Rough figures, taken from calculations and perturbed at random

Al2O3, interstitial Ge with charge +4, corundum; approximate HSE06; rate-limiting migration barrier (in all three dimensions): 3.21 eV
ZnTe (space group F-43m), complex of a Te vacancy and a H atom at an interstitial site; approximate HSE06 (remark: v_Te–H_i can rearrange into a lower defect; v_Te can rearrange into a lower defect); binding energy (positive if they attract) (between neutral defects): 2.1 eV
tungstenite (WS2) (space group P63/mmc), C in place of one S atom paired with a vacancy on the W site; approximate HSE06; -1/-2 ionization level above the VBM: 0.78 eV
HfSiO4 (space group I41/amd), Si in place of one Hf atom; approximate HSE06; energy of the 0/-1 transition above the valence band top: 5.53 eV
α-quartz SiO2, first-neighbour pair formed by a single S atom replacing O and an extra Li atom between lattice sites; approximate HSE06 (remark: S_O–Li_i(+1) is lower with its parts further apart); complex binding energy for total charge +1: -0.77 eV
wurtzite BeO (space group P63mc), nearest-neighbour configuration of the Be vacancy and a single O vacancy; approximate HSE06; location of ε(+2/+1) above the valence band edge: 0.55 eV
m-ZrO2, Cl substituting for O; approximate HSE06 (remark: the host may rearrange around Cl_O(+3)); location of ε(+3/+1) above the valence band edge: 0.51 eV
wurtzite GaN (space group P63mc), complex of Fe at a site normally held by Ga and an empty Ga lattice site at nearest-neighbour separation; approximate HSE06; location of ε(-1/-2) above the valence band edge: 2.13 eV
3C-SiC, nearest-neighbour configuration of a single B atom replacing C and B occupying one C site; approximate HSE06; fixed-charge binding energy for B_C(0) + B_C(0) → B_C–B_C(0): 1.24 eV
orthorhombic Si2N2O, nearest-neighbour pair of the F-on-O substitution and the O vacancy; approximate HSE06; energy released by the reaction F_O(+1) + v_O(+2) → F_O–v_O(+3): -0.98 eV
diamond cubic Si, B at a Si site next to substitutional Ga on the Si sublattice; approximate HSE06; complex binding energy, B_Si(-1) + Ga_Si(-1) + 2 h⁺ → B_Si–Ga_Si(0): -0.04 eV
NiSi, interstitial He atoms, orthorhombic; approximate r2SCAN; migration enthalpy (along [0 1 0]): 1.05 eV
SnO2, F_O bound to a nearest-neighbour O vacancy carrying total charge +1, rutile; approximate HSE06 (remark: The lowest form has the vacancy as far from the guest as the definition allows, so they may repel, and be kept together only by the definition; In r2SCAN, at the highest saddle, a mostly filled level lies 0.13 eV above the host's conduction edge, so with that method's gap the defect may not hold this charge there); migration enthalpy (in all three dimensions): 2.93 eV
GaSb-I, beryllium in place of one gallium atom paired with silicon on the antimony site; approximate HSE06; neutral complex dissociation energy: -0.53 eV
rutile GeO2 (space group P42/mnm), Ga_Ge-H_i complex; approximate HSE06; energy gain upon Ga_Ge(-1) + H_i(+1) → Ga_Ge–H_i(0): 0.65 eV
Ge (space group Fd-3m), Si migration by the vacancy mechanism, diamond-cubic, on Ge's site, paired with a vacancy of Ge, charge -2, unpaired electrons: 2; approximate r2SCAN (remark: The lowest form has the vacancy as far from the guest as the definition allows, so they may repel, and be kept together only by the definition; At the lowest form or the saddle a carrier is only weakly bound, and spreads over much of the supercell; If the spin changes on the way, to 0 unpaired electrons, the barrier in r2SCAN could be as low as 0.39 eV; If the spin changes on the way, to 0 unpaired electrons, the barrier in HSE06 could be as low as 0.41 eV); rate-limiting migration barrier (in all three dimensions): 0.65 eV
TiO2 (space group P42/mnm), interstitial Cl atom in the +1 charge state, rutile; approximate r2SCAN; long-range migration barrier (along [0 0 1]): 0.87 eV
Hf0.5Zr0.5O2 in hafnia's polar orthorhombic form, with Hf and Zr in alternate (001) planes, one C atom in place of a host O atom paired with Ga substituting for Hf at nearest-neighbour distance; approximate HSE06; binding energy of the complex formed via C_O(+2) + Ga_Hf(-1) → C_O–Ga_Hf(+1): 2.37 eV
wurtzite AlN, complex of one Zn atom in place of a host Al atom and the Ti_Al substitutional defect at nearest-neighbour separation; approximate HSE06; transition level for 0/-1 relative to the VBM: 4.27 eV
zinc-blende GaP (space group F-43m), S_P-V_P pair; approximate HSE06 (remark: S_P–v_P(-1) can rearrange into a lower defect; the host may rearrange around S_P–v_P(-1); S_P–v_P can rearrange into a lower defect; v_P can rearrange into a lower defect); complex binding energy for total charge -1: 1.24 eV
zinc-blende GaAs, nearest-neighbour pair of the In-on-Ga substitution and the Cu-on-Ga substitution; approximate HSE06; binding energy in the neutral charge state: 0.49 eV
monoclinic HfO2, Al_Hf-Al_Hf pair; approximate HSE06; neutral binding energy: 1.74 eV
Ti (space group P63/mmc), Ti-vacancy-assisted migration of Ti-site vanadium, hcp; approximate DFT (r2SCAN) (remark: The search reached its limit of time before it had tried every likely hop, so a lower path is likelier than usual); 3D migration barrier: 0.09 eV
rhombohedral LaAlO3, Mg_Al-Mg_Al pair; approximate HSE06 (remark: the host may rearrange around Mg_Al–Mg_Al(+1); the host may rearrange around Mg_Al–Mg_Al(0)); position of the +1/0 level above the VBM: 0.8 eV
rock-salt TiN, H(i); approximate r2SCAN; migration enthalpy (in all three dimensions): 0.33 eV
Sc2O3 (space group Ia-3), C_i [-2], bixbyite; approximate HSE06; rate-limiting migration barrier (in all three dimensions): 2.18 eV
cubic ZnS, Ag on Zn's site next to interstitial H; approximate HSE06; location of ε(+1/0) above the valence band edge: 0.73 eV
hexagonal BN, Al on B's site next to B on N's site; approximate HSE06; energy gain upon Al_B(0) + B_N(-1) → Al_B–B_N(-1): 0.75 eV
bixbyite In2O3, Al_In-Mo_In pair; approximate HSE06; charge-neutral pair binding energy: 0.26 eV
tetragonal SrTiO3, single Al atom replacing Ti in the first coordination shell of an interstitial H atom; approximate HSE06 (remark: sensitive to the host's soft mode; the perfect host can distort, which the reference lacks); binding energy (Fermi level at mid-gap): 0.36 eV
YOF, Y-site Mg with an adjacent Y vacancy [-4], rhombohedral; approximate HSE06 (remark: 1 of the search's elastic bands or relaxations gave no result, which could hide a lower path; The guest and the vacancy have formal charges of one sign, so they may repel, and be kept together only by the definition); rate-limiting migration barrier (within the (0 0 1) plane): 2.43 eV
Si3N4 (space group P63/m), C atom at an interstitial site [-2], β-phase; approximate HSE06; energy barrier for diffusion (excluding formation) (along [0 0 1]): 2.07 eV